Estimated by a model fitted to DFT

SiC, N in interstitial configuration carrying total charge +2, 3C
functional: surrogate r2SCAN
migration barrier: 2.34 eV

TiO2 [I41/amd], migration of interstitial Mo, anatase, charge +2
functional: surrogate HSE06
energy barrier for diffusion (excluding formation): 1.55 eV

GaP [F-43m], carbon migration by the vacancy mechanism, zinc-blende, on P's site, paired with a vacancy of P, charge +2
functional: surrogate r2SCAN
migration barrier: 2.43 eV

GaN, +2 state of the Zr interstitial, wurtzite
functional: ML-predicted r2SCAN
migration barrier: 1.75 eV

BeO [P63mc], Be-site Ti with an adjacent Be vacancy, q = 0, wurtzite
functional: estimated r2SCAN
migration enthalpy: 2.31 eV

zinc-blende AlAs, interstitially diffusing La with charge +3
functional: surrogate HSE06
migration energy: 1.64 eV

MoS2, interstitial I atoms in charge state -1, bulk 2H
functional: ML-r2SCAN
kinetic barrier to long-range diffusion: 1.04 eV

LaAlO3 [R-3c], Si in interstitial configuration in charge state 0, rhombohedral
functional: ML-HSE06
long-range migration barrier: 1.31 eV

CaF2, mobile interstitial As in the -1 charge state, fluorite-type
functional: surrogate r2SCAN
diffusion barrier: 0.65 eV

BAs, B-site Ba with an adjacent B vacancy, q = -4, zinc-blende
functional: ML-r2SCAN
long-range migration barrier: 3.97 eV

YF3 [Pnma], S in interstitial configuration with charge +2, orthorhombic
functional: ML-r2SCAN
rate-limiting migration barrier: 1.25 eV

ZnTe, vacancy-mediated F_Te (V_Te partner) in charge state +1, zinc-blende
functional: estimated r2SCAN
activation energy for migration: 1.9 eV

HfO2, Co(i) in the +3 charge state, monoclinic
functional: estimated r2SCAN
migration energy: 3.64 eV

In2O3 [Ia-3], Cd on In moving with a neighbouring V_In in charge state -4, bixbyite
functional: surrogate r2SCAN
energy barrier for diffusion (excluding formation): 2.09 eV

zinc-blende GaSb, Y in interstitial configuration in charge state +3
functional: estimated r2SCAN
migration barrier: 1.39 eV

Si, Br substituting Si and migrating via a Si vacancy in the +1 charge state, diamond-cubic
functional: ML-HSE06
migration energy: 1.75 eV

Sc2O3 [Ia-3], platinum migration by the interstitial mechanism, bixbyite, charge 0
functional: ML-predicted r2SCAN
migration barrier: 1.62 eV

germanium, Sb_int(+1)
functional: surrogate r2SCAN
migration energy: 0.98 eV

AlN, -5 state of vacancy-assisted K on Al sites (with V_Al), wurtzite
functional: ML-predicted r2SCAN
migration energy: 2.76 eV

ZrO2 [P21/c], interstitial B carrying total charge +1, monoclinic
functional: ML-HSE06
energy barrier for diffusion (excluding formation): 1.29 eV

BN [F-43m], diffusing Co interstitials with charge +1, zinc-blende
functional: surrogate HSE06
migration barrier: 1.36 eV

TiN [Fm-3m], Nb migration by the vacancy mechanism, rock-salt, on N's site, paired with a vacancy of N
functional: ML-estimated r2SCAN
migration barrier: 4.02 eV

C, Zr_C–V_C pair carrying total charge 0, diamond-cubic
functional: ML-estimated r2SCAN
migration energy: 9.89 eV

α-Al2O3, 0 state of S on interstitial sites
functional: ML-estimated r2SCAN
long-range migration barrier: 1.49 eV